Crystal & Space group & Case & Method & Energy to exchange two nearby atoms [eV] \\
\hline
cubic Fe$_3$Mn & Fm$\bar{3}$m & Mn_Fe–Fe_Mn double antisite, charge: 0 & ML-r2SCAN meta-GGA & -0.19 \\
tetragonal NiCoIr$_2$O$_6$ & I4$_1$/amd & Ni_Ir–Ir_Ni double antisite, charge: 0 & ML-r²SCAN+U & 0.59 \\
cubic CdP$_2$ & I$\bar{4}$3m & Cd_P–P_Cd double antisite, charge: 0 & ML-r2SCAN meta-GGA & 2.73 \\
tetragonal ZrNi$_2$Bi$_2$ & I4/mmm & Ni_Bi–Bi_Ni double antisite, charge: 0 & ML-r2SCAN meta-GGA & 2.74 \\
rhombohedral CaMn(GeO$_3$)$_2$ & R$\bar{3}$ & Ca_Mn–Mn_Ca double antisite, charge: 0 & ML-r²SCAN+U & 0.46 \\
tetragonal Zn$_5$Ga$_8$Al & I$\bar{4}$ & Ga_Al–Al_Ga double antisite, charge: 0 & ML-r2SCAN meta-GGA & -0.08 \\
monoclinic Ag$_2$HgSnS$_4$ & Pc & Ag_Hg–Hg_Ag double antisite, charge: 0 & ML-r2SCAN meta-GGA & 0.17 \\
ZrNbGe & I4/mmm & Zr and Ge on each other's sites, charge: 0 & ML-r2SCAN meta-GGA & 3.55 \\